These notes report only estimates from a machine-learned model of what the named methods would give, not calculations or measurements. Some random noise has been added.

Modelling Au(111) bonded to Ti-terminated 211 MAX-structured Ti$_{2}$SC(0001) with hydrogen at an areal density of 4.8 nm^-2 in between (remark: not checked against measurements) with ML-estimated r2SCAN meta-GGA, one finds that the impurity-modified work of separation is 2.3 J m⁻².
The ML-estimated r2SCAN meta-GGA data give the relaxed separation work (lower of the values for leaving the impurity on the film or on the substrate) for an overlayer of CoAl(110) on Mo-terminated A15-structured Mo$_{3}$Si(001) with chlorine at a coverage of 0.62 ML at the buried interface (remark: not checked against measurements) as 0.65 J m⁻².
As for the Ni(111)/Hf-terminated orthorhombic perovskite-structured SrHfO$_{3}$(101) stack with chlorine impurities at 4.5e14 cm⁻² between the layers (remark: this method failed a lab check: a work of adhesion's change between two substrates), the film-substrate work of separation (including relaxation, with the impurity remaining on the surface where it is more stable) with ML-estimated r2SCAN+rVV10 comes out at about 0.58 J m⁻².
Note on Ag(111) bonded to TaN-terminated ε-Fe2N-structured Ta$_{2}$N(11-21) with 0.33 ML of carbon in between (remark: not checked against measurements): impurity-modified work of separation with ML-estimated r2SCAN meta-GGA is 1.8 J m⁻².
Q: What is the ML-estimated r2SCAN+rVV10 work of separation (relaxed separated slabs minus the joined interface, per unit area, with the impurity on its preferred side) for a film of Ta(110) on Fe2P-structured Pd$_{2}$Si(10-11) with 1.3e15 sulfur atoms per square centimetre at the interface (remark: this method has passed no lab check, and failed one on pairs that react)? A: 1.12 J m⁻².
In this work, the relaxed separation work for In(101) on N-terminated TaN(0001) (tungsten carbide type) with oxygen at 0.86 monolayer coverage trapped beneath the film (remark: not checked against measurements) at the ML-estimated r2SCAN meta-GGA level is 1.3 J m⁻².
ML-estimated r2SCAN+rVV10 predicts the relaxed adhesion energy (work per area to split the interface, minimized over which surface keeps the impurity) for the NiAl(110)/CrB-structured TaB(111) interface after the addition of 8.2 silicon atoms per square nanometre (remark: this method has passed no lab check, and failed one on pairs that react) to be 2.3 J m⁻².
The ML-estimated r2SCAN+rVV10 functional places the relaxed film-substrate work of separation for an interface holding nitrogen at an areal density of 9.8 nm^-2 between Ag(111) and C-terminated tungsten carbide-structured WC(0001) (remark: this method has passed no lab check, and failed one on pairs that react) at 1.1 J m⁻².
For the relaxed adhesion energy (work per area to split the interface, minimized over which surface keeps the impurity) for the Sc(0001)/Ta-terminated CuAl2-structured Ta$_{2}$B(001) boundary decorated with boron impurities at 2.5e14 cm⁻² (remark: this method has passed no lab check, and failed one on pairs that react), the ML-estimated r2SCAN+rVV10 value is about 3.95 J m⁻².
In ML-estimated r2SCAN meta-GGA, the relaxed interfacial work of separation associated with Pt(111) in contact with wurtzite-structured ZnO(11-20) across an interface containing hydrogen at 10.3 atoms per nm² (remark: not checked against measurements) is 1.2 J m⁻².
Next is the NiAl(110)/molybdenum disilicide-structured MoSi$_{2}$(001) stack with silicon impurities at 1.1e15 cm⁻² between the layers (remark: not checked against measurements), where ML-estimated r2SCAN meta-GGA puts the separation energy per unit area (after relaxation, impurity kept on the side that minimizes the energy) at 1.8 J m⁻².
Note on rock salt-structured VN(001) covered first with 8.2 atoms/nm² of fluorine and then with In(101) (remark: not checked against measurements): relaxed separation work (lower of the values for leaving the impurity on the film or on the substrate) with ML-estimated r2SCAN meta-GGA is about 0.96 J m⁻².
[ML-estimated r2SCAN meta-GGA] The interfacial work of separation for Co-terminated FeSi-structured CoSi(111) coated with Sn(100), with 7.5 nitrogen atoms per square nanometre at the boundary (remark: not checked against measurements) is 1.0 J m⁻².
For Mo(110) in contact with TaN-terminated ε-Fe2N-structured Ta$_{2}$N(10-11) across an interface containing 0.80 ML of oxygen (remark: this method has passed no lab check, and failed one on pairs that react), the interfacial work of separation (both surfaces relaxed, impurity retained by the one that binds it more strongly) at the ML-estimated r2SCAN+rVV10 level of theory is 2.26 J m⁻².
Estimated separation energy per unit area (after relaxation, impurity kept on the side that minimizes the energy) for a film of Nb(110) on HfO$_{2}$(101) (tetragonal zirconia type) with 1.3e15 atoms/cm² of chlorine at the interface (remark: not checked against measurements) (ML-estimated r2SCAN meta-GGA): 0.25 J m⁻².
